None of the values below was calculated or measured; each is a machine-learned estimate of what the named method would yield. Some random noise has been added.

Next is Co at an interstitial site adjacent to a Sb atom occupying a Ti lattice site in anatase TiO$_2$, where ML-estimated HSE puts the association energy for neutral pair from neutral constituents (positive = bound) at 0.0 eV.
ML-estimated HSE predicts the neutral-pair binding energy for the first-neighbour pair formed by one Pt atom adsorbed on the sheet and Ba on the Mo sublattice in single-layer MoS2 to be 2.6 eV.
For reference, the ML-estimated r²SCAN interfacial segregation energy (energy at the preferred interface site, taking the semiconductor interior as zero) for a substitutional As atom at an interface site in the Ir2Si/Si (110) stack (remark: an idealized interface) is about -0.7 eV.
For the binding energy for neutral pair from neutral constituents (energy cost of separating the pair) of V_Ga–Pt_Ga in zinc blende gallium(III) arsenide (F4̄3m, no. 216), ML-estimated HSE yields 0.39 eV.
For the ErSi/Si (110) interface with B on the Si sublattice (remark: an idealized interface), the ML-estimated r²SCAN best-site segregation energy is about -0.81 eV.
Method: ML-estimated HSE; property: complex binding energy (energy cost of separating the pair) for neutral pair from neutral constituents; structure: Ti on Si's site next to interstitial Mo in HfSiO4 (I41/amd); value: 1.6 eV.
Property: E_bind (neutral pair from neutral constituents, energy released on pairing); system: Cd on Sr's site next to P on Ti's site in tetragonal SrTiO3 (I4/mcm); ML-estimated HSE value: 0.7 eV.
For Pt on W's site next to interstitial Mo in 2H-WSe2 (P63/mmc), the ML-estimated HSE binding energy (positive if they attract) (between neutral defects) is 3.4 eV.
If ML-estimated r²SCAN is used for the Ru interstitial at the interface of TaB2 (AlB2 type) on Si (110) (remark: an idealized interface), the resulting segregation energy is -1.6 eV.
